These calculated values have been blurred a little, so none is exact

Crystal & Symmetry & System & Theory & Remark & Result \\
\hline
ferroelectric orthorhombic HfO2 & - & first-neighbour pair formed by N on the O sublattice and Si substituting for Hf & approximate HSE06 & - & binding energy of the neutral pair 0.65 eV \\
β-Ga2O3 & C2/m & 1NN complex of Sn on the Ga sublattice with the Be-on-Ga substitution & approximate HSE06 & - & fixed-charge binding energy (q = +1) 0.34 eV \\
α-Al2O3 & R-3c & complex of Cl at an O site and a Ge_Al substitution & approximate HSE06 & the host may rearrange around Cl_O(-1) & binding energy associated with Cl_O(-1) + Ge_Al(-1) → Cl_O–Ge_Al(-2) 2.37 eV \\